Machine-learning estimates, not calculations

alpha-aluminum(III) oxide [R3̄c], complex formed by aluminum-site lanthanum and interstitial copper | ML-HSE | binding energy ((La_{Al}-Cuᵢ)⁺¹ from La_{Al}⁰ + Cuᵢ⁺¹, energy released on pairing): 0.31 eV